## Cu4SnTi3O12 [I4mm], Cu migration by the interstitial mechanism, charge: 2, path: the easiest
ML-HSE06 on a learned potential's paths results
diffusion energy barrier: 0.60 eV

## tetragonal PbTiO3(210) on tetragonal InGaP2(001) [zincblende (100)]
ML-r²SCAN+rVV10 results
remark: this method failed a lab check
interfacial work of separation: 1.26 J/m²

## hexagonal Al1 Cu1 La4 Zn12 Zr3 [P-62m, hexagonal], one copper and one aluminum atom with their lattice sites swapped, charge: 0
ML-DFT (r2SCAN) results
site-exchange energy for two neighboring atoms: 0.19 eV

## monolayer InSe on Ni(100)
ML-r²SCAN+rVV10 with HSE06 band edges results
remark: this method failed a lab check
Schottky barrier height for electrons: 0.58 eV

## monoclinic Ge1 O8 Ti1 Y2 [C2, monoclinic]
ML-DFT (r2SCAN) results
remark: without LO-TO splitting
highest optical phonon frequency at Γ: 875 cm^-1

## CsCl-type TmTl(100)/cubic Li3Sb(111), lattice match 3
ML-r²SCAN+rVV10 with HSE06 band edges results
remark: this method failed a lab check; 4f levels left out
Schottky barrier height for electrons: 0.18 eV

## rhombohedral RbSmS2(10-11) deposited on hexagonal ZnS(10-10) [4H polytype]
ML-r²SCAN+rVV10 with HSE06 band edges results
remark: 4f levels left out
VBO (RbSmS2 − ZnS): 0.23 eV

## orthorhombic Ga1 Lu1 O3 [Pnma, orthorhombic], V_Ga⁰, gallium chemical potential at its upper limit
ML-DFT (r2SCAN) results
energy of formation: 9.33 eV